- Sc<sub>2</sub>ZrSe [#63]: ML-r2SCAN estimated VBM–CBM gap 0.00 eV
- BaY<sub>2</sub>Al<sub>10</sub>Ni<sub>3</sub>Rh [#25]: ML-PBEsol estimated VBM–CBM gap 0.00 eV
- NaSrBO3 [P21/c]: ML-r2SCAN estimated VBM–CBM gap 4.51 eV
- KSc(SO<sub>4</sub>)<sub>2</sub> [#2]: ML-r2SCAN estimated VBM–CBM gap 5.02 eV